Estimates, from a fitted model

Columns: ML-estimated refractive index; ML-estimated characteristic Debye temperature [K]
Mn0.9Ge0.1Ba6O8 2.05 287
O2P2Si2Sr 2.36 395
PbSb6Te10 5.75 167
O3SZn 1.72 363
CaK2O4Si 1.60 421
KIn0.08Ga0.92S2 (I-42d, #122) 2.04 236
Ba4Sb4Zr 3.36 173
F3PbRb 1.58 196
GdIO 2.17 199
AgH4OF3 1.44 227
SrHC3Br2N5 1.76 234
O6RhSr3Tm 2.10 413
C2CoEu6N7 2.66 281
BeCl3H4KS2 (Pnma, #62) 1.64 214
Br9Cl12K9Sb2Tb2 1.74 160
Zr0.81Se1.92S0.08 3.58 221